Estimated by a model fitted to DFT

GaAs (gallium arsenide), Cl incorporated on the As sublattice paired with Si incorporated on the Ga sublattice / surrogate HSE / binding energy (positive if they attract) (Cl_As(0) + Si_Ga(+1) → Cl_As–Si_Ga(+1)): 0.35 eV
3C-silicon carbide, C on the Si site paired with Zn incorporated on the Si sublattice / ML-predicted HSE / binding energy (positive if they attract) (C_Si(0) + Zn_Si(-2) → C_Si–Zn_Si(-2)): 0.05 eV
rhombohedral LaAlO3 (space group R-3c), Ti on Al's site next to interstitial H / surrogate HSE / binding energy (positive if they attract) (between neutral defects): 1.71 eV
monoclinic HfZrO4 (HZO) (space group Pc, no. 7), Lu incorporated on the Hf sublattice paired with O on the Zr site, an ordered alloy / estimated HSE / binding energy (positive if they attract) (Fermi level at mid-gap): 0.53 eV